Estimates, from a fitted model

# ML-estimated band gap [eV]
LaCrS1.34Te0.66O, 0.93
Ag2 K1 P1 Se4, 2.15
Cl1 K1 O12 S2 Sb4, 3.96
Ga0.85Ni0.15N, 2.91
monoclinic Al1 K1 P2 S7 (C2, no. 5), 3.25
Cu5As2O10, 2.63
Cd1 Cs2 Mn3 S8, 1.67
Ba2 Mg1 Se3, 3.11
Nb2 O11 Pb1 V2, 1.99
Cu1 F6 W1, 1.89
orthorhombic Ba1 Hg1 Si1 Te4 (Ama2, no. 40), 1.62
Y0.21Tm0.79VS4, 1.47
Ba3PbSn2O6, 2.40
cubic NaCl0.25Br0.75 (Fm-3m, no. 225), 7.07
Lu1 O16 S3 Sr3 Ta1, 5.13
Br2 Cs2 F4 Pb1, 3.06
Sr0.27Mn0.73GeN2, 2.44
ScHCS3, 2.45
Ba0.21Sr0.79TiO3, 3.33
Ca3 In1 P3, 1.54
Ag2 Ba1 Si1 Te4, 1.30
orthorhombic K8 S6 Si1 (Pna21, no. 33), 3.17
Ag1 B5 O9 Pb1, 3.25
Ga0.9Mn0.1N, 2.97